These calculated values have been blurred a little, so none is exact

Crystal & Space group & Case & Method & Remark & Result \\
\hline
BN & F-43m & C on B's site next to C on N's site & approximate HSE06 & - & binding energy (positive if they attract) (C_B(+1) + C_N(-1) → C_B–C_N(0)) 1.84 eV \\
baddeleyite-type HfO2 & - & complex formed by Cu at an interstitial site and O-site S & approximate HSE06 & a level of S_O–Cu_i may be missing & transition level above valence band (+4/+2) 0.89 eV \\